# Properties predicted by machine learning for known or invented materials (not calculations)

an ML model of the study of a defect (r2SCAN+rVV10, against HSE06's band edges, with one trapped carrier's self-interaction removed) run on AgGaTeSe in I212121, interstitial N (remark: further charges may be stable) finished: formation energy of the defect with the Fermi level at mid-gap, under growth conditions that favour it = 3.31 eV